{"formula": "Sc2Rh3Si5(101) surface", "sg": "Ibam", "xc": "ML-r²SCAN", "work function [eV]": 4.4}